formula, space group, method, bulk modulus [GPa]
SrCaIn6Ga2Ir2, Pmma, ML-r²SCAN, 71
La4Si4Ge8Pd3Rh, "I-4m2, tetragonal", ML-r²SCAN, 98
TiHg6In, Pm-3, ML-r²SCAN, 57
Pd5CuAg2, "I4/mmm, tetragonal", ML-r²SCAN, 158